Approximate values: calculated results with some random noise added.

We report the approximate r2SCAN (Ansatz, unrelaxed) segregation energy from the bulk for the C-doped a-Ti₀.₆₂Si₀.₃₈/Si contact (sample 1, dopant on Si site 7 in the film, coordination 7 Ti + 2 Si) as -0.3 eV.
The approximate dielectric-dependent hybrid with spin–orbit coupling value of the hole barrier from the first layer into the second for LaGa0.5In0.5O3/LaGaO3 on SrTiO3(001) is 0.05 eV.
As for Ge substituting for Al or Ga at the Al₀.₂₅Ga₀.₇₅N/GaN(0001) interface (areal density 2.85 × 10¹⁴ cm⁻²), the energy relative to the main interface site (in place of Ga, in the third atomic layer of GaN) with approximate r²SCAN comes out at 0.0 eV.
Approximate r2SCAN+rVV10 with HSE06 band edges | a vertical Mo₀.₇₅W₀.₂₅S₂/MoTeSe heterostructure of monolayers | electron barrier from the lower sheet into the upper | -0.2 eV
This section concerns monolayer SnS on 1T-TaS2, whose unrelaxed work of separation in approximate r2SCAN+rVV10 is 0.24 J/m².
If approximate r²SCAN is used for vacancy-mediated Sn diffusion on the Al sublattice in aluminum, the resulting solute-vacancy binding energy (positive if they attract) is 0.28 eV.
The approximate r²SCAN result for the top of the highest hop in which the guest moves of vacancy-mediated W diffusion on the Hf sublattice in polar orthorhombic hafnia (q=-2) is about 2.8 eV.
For As in place of P at the interface of In0.5Al0.5P on In0.5Ga0.5P(001) (1.55×10¹⁴ per cm²), the energy relative to the main interface site (in place of P, in the seventh atomic layer of In0.5Ga0.5P) expected from approximate r²SCAN is 0.04 eV.
Next is a vertical MoSe₂/PbFI heterostructure of monolayers, where approximate r2SCAN+rVV10 with HSE06 band edges puts the electron barrier from the lower sheet into the upper at about 0.85 eV.
Within the approximate HSE approximation, the metastable transition level above valence band (+3/+2) for a C dopant on an O site neighboring a La dopant on a Hf site in ferroelectric orthorhombic hafnia takes the value 3.10 eV.
Applied to AlP0.4375Sb0.5625/In0.875Ga0.125P on InP(001), approximate HSE06 with spin–orbit coupling gives the hole barrier from the first layer into the second as 0.4 eV.
Applied to W₃Ti deposited on SiO₂ (remark: a learned potential made the glass), approximate r²SCAN gives the unrelaxed work of separation as 2.22 J/m².
For a vertical BiOCl/phosphorene heterostructure of monolayers, the electron barrier from the lower sheet into the upper expected from approximate r2SCAN+rVV10 with HSE06 band edges is about -0.9 eV.
Based on approximate r²SCAN, the transition level above valence band (0/-1) for a B dopant on a Ga site neighboring a Ga self-interstitial in gallium nitride (remark: the host may rearrange around B_Ga–Ga_i(-1)) is estimated at 3.23 eV.
The approximate HSE value of the transition level above valence band (+2/+1) for a Ca dopant on an Al site neighboring a F dopant on an O site in sapphire (aluminum oxide) is about 0.26 eV.
Based on approximate PBE0, the binding energy (positive if they attract) (O_N(+1) + v_Al(-3) → O_N–v_Al(-2)) for O on N's site next to a vacancy of Al in wurtzite AlN (P63mc) (remark: v_Al can rearrange into a lower defect) is estimated at 2.29 eV.
We consider In migration by the vacancy mechanism in GeO2 (P42/mnm, rutile, on Ge's site, paired with a vacancy of Ge, charge -5) (remark: The guest and the vacancy have formal charges of one sign, so they may repel, and be kept together only by the definition), for which the approximate HSE migration barrier (along [1 -1 0]) is about 2.76 eV.
Note that the approximate HSE metastable transition level below conduction band (+2/+1) for a Si dopant on a Sc site neighboring H at an interstitial site in bixbyite scandia is 0.62 eV.
